The numbers that follow are not calculations or measurements: all are machine-learned estimates of what the specified method would give. Some random noise has been added.

Our ML-estimated r2SCAN estimate of the interfacial segregation energy (energy at the preferred interface site, taking the semiconductor interior as zero) for a single Ru interstitial at the NbB (relaxed from COD 1511254)/Si(001) interface (remark: an idealized interface) is -3.3 eV.
Method: ML-estimated r2SCAN; property: interfacial segregation energy; structure: N on a host lattice site at the buried interface of Lu5Si3-covered Si(001) (remark: an idealized interface); value: -3.3 eV.
With ML-estimated r2SCAN, the dopant segregation energy for the Mn_i defect at the interface between amorphous Ho2Si2O7 and Si(001) (remark: an idealized interface; a learned potential made the glass) is -0.3 eV.
In the case of P substituting for Si at the interface between V3Ge and Si(111) (remark: an idealized interface), the interfacial segregation energy (energy at the preferred interface site, taking the semiconductor interior as zero) from ML-estimated r2SCAN is -0.9 eV.
The value we adopt for the ML-estimated r2SCAN interface segregation energy (lowest-energy interface site minus semiconductor bulk site) of an interface between La3Se4 (relaxed from COD 1537932) and Ge(001) containing a single Al atom replacing Ge (remark: an idealized interface) is about -1.1 eV.
Using ML-estimated r2SCAN, we find that the dopant segregation energy for S substituting for Si at the interface that Si(110) forms with V (remark: an idealized interface) is -2.65 eV.
According to ML-estimated r2SCAN, the interfacial dopant segregation energy for the Zn interstitial located at the Si(001)/Sc5Sn3 boundary (remark: an idealized interface) equals -1.8 eV.
The ML-estimated r2SCAN result for the segregation energy per dopant atom of an interstitial Mn atom sitting between the La5Si3 film and the SiGe(001) surface (remark: an idealized interface) is -2.41 eV.
In this work, the segregation energy (minimum dopant energy over interface sites minus its energy within the semiconductor) for one B atom in place of a host Si atom at the interface of EuSi2 on Si(110) (remark: an idealized interface) at the ML-estimated r2SCAN level is -1.1 eV.
For the bulk-to-interface transfer energy (dopant energy at the best interface site minus that in the semiconductor) of an interface between RhGe and Ge(001) containing the N_Ge substitutional defect (remark: an idealized interface), ML-estimated r2SCAN yields -1.11 eV.
With exchange and correlation described by ML-estimated r2SCAN, the interface segregation energy (referenced to the dopant inside the semiconductor, negative if the best interface site attracts it) for the Be_Si substitutional defect at the plane of contact between LaSi2 and SiGe(110) (remark: an idealized interface) is -1.4 eV.
ML-estimated r2SCAN puts the dopant segregation energy (positive if the dopant prefers the semiconductor interior to every interface site) for one Ni atom in an interstitial position sitting between the amorphous Y0.8Sr0.2O1.4 film and the Si(001) surface (remark: an idealized interface; a learned potential made the glass) at -0.1 eV.
The dopant segregation energy for interstitial Zn at the buried interface of Sc-covered Ge(111) (remark: an idealized interface), according to ML-estimated r2SCAN, is -3.5 eV.
Checked the ML-estimated r2SCAN energy of segregation (dopant at the optimal interface site minus dopant in the semiconductor) for the Se-on-Si substitution located at the SiGe(001)/WSi2 boundary (remark: an idealized interface) and got about -1.6 eV.
Within ML-estimated r2SCAN, the interface segregation energy for an extra Fe atom between lattice sites at the junction of Re and SiGe(001) (remark: an idealized interface) comes to -3.01 eV.
The ML-estimated r2SCAN prediction for the bulk-to-interface segregation energy of Hf5Ge3 on Si(001) with the S_Si substitutional defect at the interface (remark: an idealized interface) is about -3.0 eV.
Note on Be on a host lattice site at the WGe2/Si(110) interface (remark: an idealized interface): segregation energy (minimum dopant energy over interface sites minus its energy within the semiconductor) with ML-estimated r2SCAN is -1.07 eV.
With exchange and correlation described by ML-estimated r2SCAN, the dopant segregation energy for the Au_i defect in the interfacial region of TiSi (FeB type)/Ge(111) (remark: an idealized interface) is -2.57 eV.
